# Learned estimates of DFT results

ML-hybrid DFT (HSE06) run on ZrF₄ (P2₁/c, monoclinic), Se_{F} center (remark: further charges may be stable) finished: transition level above valence band (+1/0) = 3.98 eV
ML-r²SCAN+rVV10 run on MgTiN₂ (P4̄m2, tetragonal), (1 1 2) surface finished: ionization potential = 4.27 eV
an ML model of a learned potential run on As₂₈Ga₁₅Se₁₂Te₄₅ glass finished: density = 5.14 g/cm³
ML-DFT (r2SCAN) run on PdAs2 on AlGaN2(000-1) finished: interface energy = 2.26 J/m²
ML-hybrid DFT (HSE06) run on CH₃N₅ (P2₁2₁2₁, orthorhombic) finished: estimated band gap = 5.54 eV
ML-DFT (r2SCAN) run on crystalline Ti₃AlN₄/amorphous Al₂O₃, with 7 O/nm² at the interface (remark: a learned potential made the glass) finished: unrelaxed work of separation = 4.42 J/m²
ML-r²SCAN+rVV10 run on Pt (001)–rutile-structured OsO₂ (101) interface (remark: this method failed a lab check) finished: work of separation = 2.40 J/m²
ML-DFT (r2SCAN) run on Ba₂Pt₂Cu (Immm, orthorhombic) finished: plasma frequency = 3.62 eV
ML-r²SCAN+rVV10 run on InTe (111) [Fm3̄m]/InF₃ (0001) [R3̄c] (remark: this method failed a lab check) finished: work of separation = 0.70 J/m²
ML-hybrid DFT (HSE06) run on LiCu₃Al₄Te₈ (P4̄, tetragonal), V_{Al} center (remark: further charges may be stable) finished: transition level above valence band (0/-1) = 0.36 eV
ML-r²SCAN+rVV10 run on Ga₀.₅Al₀.₃₁B₀.₁₉O₁.₅ glass (remark: a learned potential made the glass) finished: density = 4.04 g/cm³
ML-r²SCAN+rVV10 run on Tl (0001)–BaO-ended cubic perovskite-structured BaTiO₃ (001) interface (remark: this method failed a lab check) finished: work of separation = 0.43 J/m²